# Learned estimates of DFT results for materials that may not exist

With ML-r2SCAN shifted to the HSE06 gap, we obtain for Ca$_{3}$F$_{10}$Tl$_{4}$ (I4/mmm) an Abbe's number of 31.9.

With ML-r2SCAN shifted to the HSE06 gap, we obtain for LiO$_{4}$SrV (I$\bar{4}$) an Abbe's number of 30.9.

Calculations on KNiF4 (P21/c) with ML-r2SCAN+U shifted to the HSE06 gap yield an Abbe's number of 12.8.

Calculations on O$_{6}$STeZr (P1) with ML-r2SCAN shifted to the HSE06 gap yield an Abbe's number of 29.8.

With ML-r2SCAN shifted to the HSE06 gap, we obtain for MoO$_{6}$Sr$_{2}$Ti (R3) an Abbe's number of 10.6.

With ML-r2SCAN shifted to the HSE06 gap, we obtain for Mg$_{2}$Na$_{2}$O$_{9}$Si$_{3}$ (Pnma) an Abbe's number of 78.

Calculations on BiF$_{41}$FrNa$_{28}$Rb$_{7}$ (I4/m) with ML-r2SCAN shifted to the HSE06 gap yield an Abbe's number of 62.6.

With ML-r2SCAN shifted to the HSE06 gap, we obtain for Cl$_{2}$FKS (P2$_{1}$/m) an Abbe's number of 12.0.

Calculations on Al$_{2}$MgSe$_{4}$ (I$\bar{4}$) with ML-r2SCAN+rVV10 shifted to the HSE06 gap yield an Abbe's number of 17.6.

With ML-r2SCAN shifted to the HSE06 gap, we obtain for Rb₂KAlH₆ (Fm3̄m) an Abbe's number of 27.5.

Calculations on Na2NiF4 (P21/c) with ML-r2SCAN shifted to the HSE06 gap yield an Abbe's number of 81.

Calculations on C$_{10}$H$_{10}$Br$_{2}$N$_{2}$O$_{3}$ (P$\bar{1}$) with ML-r2SCAN+rVV10 shifted to the HSE06 gap yield an Abbe's number of 22.4.

With ML-r2SCAN shifted to the HSE06 gap + spin-orbit coupling, we obtain for F$_{21}$Na$_{6}$O$_{3}$Rb$_{3}$Sb$_{2}$Zr$_{3}$ (I4mm) an Abbe's number of 38.5.

Calculations on La3Zn3Ge2SbO14 (P321) with ML-r2SCAN shifted to the HSE06 gap yield an Abbe's number of 44.7.

Calculations on FeH$_{6}$In$_{2}$O$_{4}$P (P2$_{1}$/c) with ML-r2SCAN+U shifted to the HSE06 gap yield an Abbe's number of 9.6.

With ML-r2SCAN+rVV10 shifted to the HSE06 gap, we obtain for Br$_{4}$GaNa (Pmc2$_{1}$) an Abbe's number of 30.6.